NaLuS$_2$(10$\bar{1}$4) on c-BN(110) was studied in ML-r2SCAN+rVV10 with HSE06 band edges, where its VBO (NaLuS$_2$ − BN) equals 1.4 eV. Within ML-r2SCAN+rVV10 with HSE06 band edges, Ba$_2$BiSbO$_6$(11$\bar{2}$0) on Cu$_2$O(110), coincidence cell 2 is found to have a VBO (Ba$_2$BiSbO$_6$ − Cu$_2$O) of -0.8 eV.